| Compound | Space group | System | Functional | Remark | Result |
|---|---|---|---|---|---|
| amorphous arsenic-sulfur (61 at.% As and 39 at.% S) | - | - | ML-r2SCAN+D3 | a learned potential made the glass | formation energy 0.02 eV/atom |
| BiTl | P6₃/mmc | - | ML-DFT (LDA) | - | shear modulus 11.8 GPa |
| YRbO2 | R-3m | - | ML-DFT-r2SCAN | - | hole mass 2.18 m_e |
| Mo₂CuTl₂H₄Cl₁₈ | Amm2 | - | ML-r2SCAN+U+rVV10 | - | formation energy -0.86 eV/atom |
| VMnNaF₇ (010) surface | Cc | from the bulk band edges | ML-r2SCAN+U | - | ionization energy 6.69 eV |
| Sc2ZnS | P63/mmc | - | ML-DFT-r2SCAN | - | formation energy -1.16 eV/atom |
| ScZr3Sb2 | P4/nmm | - | ML-DFT-r2SCAN | - | formation energy -0.78 eV/atom |
| Mg on amorphous SiO2 | - | - | ML-DFT-r2SCAN | a learned potential made the glass | unrelaxed work of separation 1.09 J/m² |
| GaAs/Al₀.₆₂₅Ga₀.₃₇₅As₀.₁₈₇₅Sb₀.₈₁₂₅ heterojunction on a (001) InP substrate | - | - | ML-HSE06 with spin–orbit coupling | this method failed a lab check | hole barrier from the first layer into the second -0.27 eV |
| RuAlF₆ | Immm | - | ML-DFT-r2SCAN | - | mean electron effective mass 16.1 m_e |
| K10Sn2Sb3P3 | Pmm2 | - | ML-DFT-r2SCAN | - | shear modulus 9.1 GPa |
| Si-terminated caesium chloride-type RuSi(111) covered by Mo(110) | - | - | ML-r2SCAN+rVV10 | this method failed a lab check | work of separation 4.22 J/m² |
| La in Mo at 600 K | - | - | ML-DFT-r2SCAN | - | free energy of segregation to grain boundaries -2.16 eV |
| Ce₂(CH₂)HI | Cmmm | - | ML-DFT-HSE06 | - | predicted band gap 1.35 eV |
| Tl₃GeTe₃ (010) surface | C2/c | - | an ML model of the study of adsorption in HSE06+D4 (starting from r2SCAN's structures) | - | adsorption energy of CO by HSE06+D4 -0.16 eV |
| FeSbO₄ (010) surface | P2₁2₁2 | - | ML-r2SCAN+U | - | surface energy 1.28 J/m2 |
| amorphous germanium-antimony-tellurium-selenium (22 at.% Ge, 30 at.% Sb, 18 at.% Te and 30 at.% Se) | - | - | an ML model of a learned potential | - | density 5.33 g/cm³ |
| SrZn₃Si₈O₈N₈ | P1 | - | ML-DFT-r2SCAN | - | bulk modulus 124 GPa |
| PdCuNbYSe₅ (213̄0) surface | P6̄m2 | - | ML-r2SCAN+rVV10 | - | surface energy 0.67 J/m2 |
| Au₃LaSr₂ | Cmmm | - | ML-DFT-r2SCAN | - | shear modulus 19.8 GPa |
| P4/nmm NaMgAs(001) on Fd-3m Ca2Ta2O7(110), fit 3 | - | - | ML-r2SCAN+rVV10 | this method failed a lab check | work of separation 0.68 J/m² |
| Rb3CrF7 | P4/mbm | (100) surface, from the bulk band edges | ML-r2SCAN+U | - | ionization energy 6.50 eV |
| CaLa2S2F4 | I4/mmm | - | ML-DFT-r2SCAN | - | predicted band gap 2.11 eV |
| TiMg₃N₄ | R3̄m | Ti/Mg site exchange, charge: 0 | ML-DFT-r2SCAN | - | energy to exchange two nearby atoms 0.32 eV |